Machine-learning estimates, not calculations

compound  space group  system  theory  remark  result
monoclinic ZrO2  -  chlorine on the oxygen site paired with niobium substituting for zirconium  ML-predicted HSE06  shallow levels aren't counted  0/-1 ionization level above the VBM 4.93 eV
HfSiO4  I41/amd  nearest-neighbour pair of a single Fe atom replacing Hf and interstitial K  estimated HSE06  -  Fermi-level-dependent binding energy at the valence band's top -0.26 eV
Y2O3  Ia-3  Nb_Y–V_Y pair in the -2 charge state, bixbyite  ML-r2SCAN  -  activation energy for migration 3.17 eV
zinc-blende SiC  -  B_C-Zn_C pair  ML-estimated HSE06  -  complex binding energy for total charge -1 0.81 eV
cubic BN  -  Br on N's site next to S on N's site  ML-estimated HSE06  shallow levels aren't counted  +3/+1 level relative to the VBM 3.95 eV
HfZrO4  Pc  nearest-neighbor pair of substitutional zinc on the hafnium sublattice and rhenium replacing a hafnium atom, an ordered alloy  surrogate HSE06  shallow levels aren't counted  transition level above valence band (-2/-3) 4.83 eV
silicon  -  interstitial Cr directly beside an interstitial Co atom  surrogate HSE06  shallow levels aren't counted  energy of the +1/0 transition above the valence band top 1.14 eV
β-Si3N4  -  Al on Si's site next to Sn on Si's site  surrogate HSE06  -  binding energy when E_F lies at mid-gap -0.09 eV
CaF2  Fm-3m  Sb migration by the interstitial mechanism, fluorite-type, charge +1  estimated r2SCAN  -  long-range migration barrier 1.11 eV
diamond (C)  -  extra, interstitial beryllium atom beside sulfur at a carbon site  ML-HSE06  -  energy released by the reaction S_C(+1) + Be_i(+1) → S_C–Be_i(+2) 0.03 eV
zinc-blende CdTe  -  Mo at a Cd site next to interstitial Cl  estimated HSE06  -  binding energy (positive if they attract) (Mo_Cd(+1) + Cl_i(0) → Mo_Cd–Cl_i(+1)) 0.38 eV
β-Ga2O3  -  As on O's site next to interstitial F  ML-estimated HSE06  shallow levels aren't counted  transition level above valence band (+2/0) 2.08 eV
baddeleyite-type HfO2  -  1NN complex of Si on the O sublattice with the Ba-on-Hf substitution  surrogate HSE06  -  binding energy for Ba_Hf(-2) + Si_O(-1) → Ba_Hf–Si_O(-3) 0.29 eV
zinc-blende GaAs  -  O_As–V_As complex with charge +2  estimated r2SCAN  -  rate-limiting migration barrier 2.55 eV
AlN  -  Sb on interstitial sites in charge state +1, wurtzite  ML-estimated HSE06  -  rate-limiting migration barrier 1.37 eV
LiTaO3  -  +2 state of Ca on interstitial sites, rhombohedral  surrogate r2SCAN  -  diffusion barrier 1.99 eV
2H-MoS2  P63/mmc  Nb_Mo-N_i complex  ML-estimated HSE06  -  binding energy (positive if they attract) (Nb_Mo(-1) + N_i(+1) → Nb_Mo–N_i(0)) 0.75 eV
rhombohedral LaAlO3  R-3c  complex of substitutional As on the La sublattice and a C_Al substitution  surrogate HSE06  -  binding energy of the complex formed via As_La(-4) + C_Al(-1) → As_La–C_Al(-5) 1.31 eV
InGaZnO4  P2/m  single Si atom replacing Zn adjacent to Ge on the Ga sublattice, an ordered alloy  ML-estimated HSE06  -  fixed-charge binding energy (q = +3) -0.67 eV
hexagonal GaN  -  complex of a single Si atom replacing Ga and C at an interstitial site at nearest-neighbour separation  ML-predicted HSE06  shallow levels aren't counted  (+2/+1) level measured from the valence band maximum 1.18 eV
MgO  Fm-3m  complex of substitutional aluminum on the magnesium sublattice and a germanium atom occupying a magnesium site  ML-HSE06  shallow levels aren't counted  +3/+1 level below the conduction band minimum 2.66 eV
wurtzite BeO  -  Hf on Be moving with a neighbouring V_Be, q = 0  ML-estimated r2SCAN  -  long-range migration barrier 2.55 eV
wurtzite ZnO  P63mc  As atom occupying an O site next to Cl at an O site  ML-predicted HSE06  -  E_B (neutral) 1.43 eV
rutile SnO2  -  C at a site normally held by Sn and a single Na atom replacing Sn side by side  surrogate HSE06  -  neutral complex dissociation energy 2.03 eV
litharge-type SnO  -  W(i) with charge +1  ML-estimated r2SCAN  -  hopping barrier for long-range diffusion 1.28 eV
bixbyite In2O3  -  beryllium at an indium site next to yttrium replacing an indium atom  ML-estimated HSE06  -  binding energy with pair and constituents neutral 0.28 eV
hexagonal La2O3  -  As at a site normally held by La with the N-on-O substitution as its nearest neighbour  estimated HSE06  shallow levels aren't counted  -1/-3 ionization level above the VBM 4.02 eV
cuprite Cu2O  -  In on Cu's site next to interstitial F  estimated HSE06  -  pair binding energy (In_Cu(0) + F_i(-1) → In_Cu–F_i(-1)) 0.28 eV
diamond-cubic Ge  Fd-3m  one N atom in an interstitial position adjacent to N at a site normally held by Ge  surrogate HSE06  -  charge-conserving binding energy for N_Ge(0) + N_i(0) → N_Ge–N_i(0) 2.08 eV
InP  F-43m  N_int, q = -1, zinc-blende  estimated r2SCAN  -  migration energy 1.56 eV
α-quartz SiO2  -  Li at an interstitial site directly beside the Al_Si substitutional defect  ML-predicted HSE06  -  binding energy (positive if they attract) (between neutral defects) 7.39 eV
α-quartz GeO2  P3121  Ca-on-Ge substitution with the Si_Ge substitutional defect as its nearest neighbour  ML-predicted HSE06  -  binding energy with pair and constituents neutral 0.57 eV